Estimates, from a fitted model

For each compound: ML-estimated band gap [electron volts]; ML-estimated melting point [kelvins]
Na2O6SeTi 3.3 1161
Tl2GeS3 2.1 771
AlN0.92Sb0.08 (P6_3mc) 3.9 2289
Tl3SbS2.7Se0.3 1.6 660
Zn1.96Ba0.04V2O7 2.5 1119
KRb2NbS4 (Fddd) 3.1 1086
Cs2HBi0.59Sb0.41Br6 2.4 691
PdSe2Br6 1.7 462
Ca2CuOsO6 0.39 1533
Ti0.95Ru0.05O2 3.0 2028
Ca0.4Pb0.6Se0.79O0.21 1.4 1241
Ca0.95Zn0.05O (Fm-3m) 6.7 2652
RbAg2SnF9 2.2 794
Cs2AgBi0.2Sb0.8Br6 2.1 803
Ga2Se2.98S0.02 2.2 1278
GdMoO4F 3.9 1573
LaAgSeS 2.1 1531
AgCuHgSbSe4 (I-4) 0.68 843
Au4Mg(GeSe3)2 1.1 929
CuIn0.87Al0.13Se2 1.1 1230
CsBa3MnAlAs4 0.9 1469
Ca0.85Ba0.15Se 3.7 2143
Cs2Ga3AgSe6 2.0 1061
NaSb0.65P0.35F6 5.2 642
KSc2Br7 4.1 829
YMn0.9Zn0.1O3 (Pnma) 1.5 2008
GeTe0.95Se0.05 0.66 864
K2Hg3Se4 1.9 942
Li2K3Ca2Mg3Sb5 1.1 1187
P2SbN2 1.8 886
TbCd3(TeCl3)2 3.0 871
In0.88Ga0.12Bi0.0318As0.9682 0.41 1092